PbTcO3 (Fd-3m), neutral O vacancy by ML-r2SCAN meta-GGA -> net moment change per monovacancy (ΔM_vac) 0.019 μ_B
Mg6Si15Sn4Au5 (Fmmm), neutral V_Au defect by ML-r2SCAN meta-GGA -> net moment change per monovacancy (ΔM_vac) -0.001 μ_B
BaHgSe (P4/nmm), neutral V_Se defect by ML-r2SCAN+rVV10 -> net moment change per monovacancy (ΔM_vac) 0.001 μ_B
Ba2Sr2Pt3 (Cmcm), neutral Sr vacancy by ML-r2SCAN meta-GGA -> net moment change per monovacancy (ΔM_vac) -0.003 μ_B